According to ML-r2SCAN, tetragonal Ag6 La1 Zr1 (space group P4/mmm, #123) has a cohesive energy of 3.49 eV/atom.